Machine-learning estimates, not calculations

## 4H-SiC [No. 186], Mo–vacancy pair moving on the Si sublattice, net charge 0
ML-r2SCAN results
migration barrier: 5.25 eV

## Si, pair made of interstitial Cu and a substitutional P dopant
ML-HSE06 results
remark: shallow levels aren't counted
E(+/2+) - E_VBM: 0.53 eV

## HfO2 [No. 29], pair made of a Hf-site vacancy and Fe at the Hf position
ML-HSE06 results
remark: shallow levels aren't counted
E(2−/−) - E_VBM: 1.79 eV

## θ-Al2O3 [No. 12], interstitial Ta diffusion, net charge 0
ML-HSE06 results
migration barrier: 0.84 eV